Estimates for ideal, clean interfaces

1. film of TiN(001) on B-ended TaB2(0001) (aluminium diboride structure): surrogate r2SCAN+rVV10 (remark: this method has passed no lab check, and failed one on pairs that react) work of separation 2 J/m²
2. ThP(100) with a TaB(010) overlayer: surrogate r2SCAN+rVV10 work of separation 3 J/m²
3. film of Sc(0001) on AlF3(01−12) (rhombohedral trifluoride structure): surrogate r2SCAN+rVV10 (remark: this method failed a lab check: a work of adhesion's change between two substrates) work of separation 1.4 J/m²
4. BeO(10-10) with a Pt3Te4(0001) overlayer: surrogate r2SCAN+rVV10 (remark: this method failed a lab check: work of separation) work of separation 0.3 J/m²
5. Cu(111) on TiC(110) (rock salt structure): surrogate r2SCAN+rVV10 (remark: this method has passed no lab check, and failed one on pairs that react) work of separation 3.6 J/m²
6. Cmcm YGe(111) on I4/mmm TiAl3(101): surrogate r2SCAN+rVV10 work of separation 2.3 J/m²
7. MnTe(0001) with a FePt(001) overlayer: surrogate r2SCAN+rVV10 (remark: this method failed a lab check: work of separation) work of separation 1.9 J/m²
8. film of Zn(0001) on B-ended MoB2(0001) (rhombohedral MoB2 structure): surrogate r2SCAN+rVV10 (remark: this method has passed no lab check, and failed one on pairs that react) work of separation 1.7 J/m²